Estimated by a model fitted to DFT

According to estimated r²SCAN+rVV10, TiAl-terminated Ti$_3$AlN(111) covered by Ni(001) (remark: this method has passed no lab check, and failed one on pairs that react) has a work of separation of 5.14 J/m².
At the estimated r²SCAN+rVV10 level, ThNi$_2$(0001) (P6/mmm) grown on NbIr(100) (P4/mmm) shows a work of separation of 4.81 J/m².
At the estimated r²SCAN+rVV10 level, I-43m Pd16S7(110) on I-42d AgGaTe2(110) (remark: this method failed a lab check: work of separation) shows a work of separation of 1.63 J/m².
At the estimated r²SCAN+rVV10 level, Co$_2$Si(100) (Pnma) grown on GeTe(11-20) (R3m) (remark: this method failed a lab check: work of separation) shows a work of separation of 2.87 J/m².
According to estimated r²SCAN+rVV10, TaSi$_2$(10-10) (P6$_4$22) grown on BeS(110) (F-43m) (remark: this method failed a lab check: work of separation) has a work of separation of 1.28 J/m².
According to estimated r²SCAN+rVV10, HoS(100) (Fm-3m) grown on ZrH$_2$(112) (I4/mmm) has a work of separation of 1.42 J/m².
According to estimated r²SCAN+rVV10, MgTi$_2$O$_5$(110) (Cmcm) grown on AgTaF$_6$(001) (P4$_2$/mcm) has a work of separation of 0.76 J/m².
At the estimated r²SCAN+rVV10 level, CsICl$_2$(10-11) (R-3m) grown on DyNiSb(110) (F-43m) shows a work of separation of 1.63 J/m².
According to estimated r²SCAN+rVV10, Fd-3m YPt2(110) on Im-3 CoSb3(110) (remark: this method failed a lab check: work of separation) has a work of separation of 2.53 J/m².
At the estimated r²SCAN+rVV10 level, Pnma Sr2Si(001) on Pnma NaMgF3(010) shows a work of separation of 0.64 J/m².
According to estimated r²SCAN+rVV10, I41md NbP(001) on P4/nmm BaHI(001) (remark: this method failed a lab check: work of separation) has a work of separation of 1.05 J/m².
According to estimated r²SCAN+rVV10, RuSe$_2$(100) (Pa-3) grown on SrTiO$_3$(100) (Pm-3m) has a work of separation of 0.59 J/m².
According to estimated r²SCAN+rVV10, P63/mmc Zn(10-10) on P2/c InTaO4(010) (remark: this method failed a lab check: work of separation) has a work of separation of 1.03 J/m².
At the estimated r²SCAN+rVV10 level, Pd$_2$B(101) (Pnnm) grown on SrHg(110) (Pm-3m) shows a work of separation of 2.27 J/m².
According to estimated r²SCAN+rVV10, CuInSe$_2$(103) (I-42d) grown on AlInP$_2$(100) (P-4m2) [zincblende (110)] has a work of separation of 0.96 J/m².
At the estimated r²SCAN+rVV10 level, I41/amd Zr9S2(101) on Pm-3m CoGa(110) shows a work of separation of 3.36 J/m².